Machine-learning estimates, not calculations

Compound, Symmetry, Case, Method, Remark, Result
monoclinic HfO2, -, complex of a Lu_Hf substitution and Mo replacing a Hf atom, surrogate HSE06, -, fixed-charge binding energy for Lu_Hf(-1) + Mo_Hf(+1) → Lu_Hf–Mo_Hf(0) 0.3 eV
orthorhombic Si2N2O, -, Te_N-Ti_Si complex, ML-estimated HSE06, -, binding energy with the Fermi level at the valence band's top 1.06 eV
bixbyite In2O3, Ia-3, nearest-neighbor pair of an O atom at an interstitial site and Y at an In site, ML-predicted HSE06, -, energy released by the reaction Y_In(0) + O_i(-2) → Y_In–O_i(-2) 0.54 eV
alpha-Al2O3, -, molybdenum atom occupying an aluminum site next to a niobium atom occupying an aluminum site, estimated HSE06, -, "binding energy, neutral complex from neutral partners 0.86 eV"
β-Ga2O3, -, complex of a sulfur atom occupying an oxygen site and a Ta_Ga substitution, estimated HSE06, -, binding energy with pair and constituents neutral -0.06 eV
diamond cubic Si, Fd-3m, "Se on Si's site next to interstitial vanadium (V, which isn't a vacancy)", ML-predicted hybrid DFT (HSE06), -, "pairing energy (E_F at the CBM, energy cost of separating the pair) 1.23 eV"
Ag, Fm-3m, "Pd hopping via vacancies, fcc, on Ag's site, paired with a vacancy of Ag", surrogate r2SCAN, -, long-range migration barrier 0.73 eV
monoclinic ZrO2, -, W_Zr substitutional defect and the Y_Zr substitutional defect side by side, ML-HSE06, shallow levels aren't counted, E(0/-1) − E_VBM 3.74 eV
bixbyite Y2O3, -, Al on Y's site next to interstitial Be, estimated HSE06, shallow levels aren't counted, -1/-2 charge-state transition energy above the VBM 5.58 eV
4H-SiC, P6₃mc, vanadium at the Si position adjacent to Ti at the Si position, surrogate HSE, -, binding energy (positive if they attract) (Fermi level at mid-gap) 0.21 eV
α-quartz SiO2, P3221, complex of P at an O site and a P_Si substitution, ML-predicted HSE06, -, binding energy associated with P_O(+1) + P_Si(+1) → P_O–P_Si(+2) -0.23 eV
β-Si3N4, -, C on N's site next to In on Si's site, ML-estimated HSE06, shallow levels aren't counted, +2/+1 thermodynamic level (from VBM) 0.34 eV